ML-r²SCAN predicts that Sr7MgF19 (strontium magnesium fluoride) (#115) has a largest squared electromechanical coupling factor for thickness-shear vibration of 0.5 %.
ML-r²SCAN gives Ti2RuFeSb2 (I-42d) a largest squared electromechanical coupling factor for thickness-shear vibration of 12.5 %.